melt-quenched amorphous Zr0.47Nb0.4B0.13 by ML-r2SCAN (remark: a learned potential made the glass; the modulus is about 15% above a fully relaxed glass's) → modulus of elasticity 88 GPa
glassy In0.65Ge0.29Sn0.06O1.68 by ML-r²SCAN+rVV10 (remark: a learned potential made the glass) → modulus of elasticity 100 GPa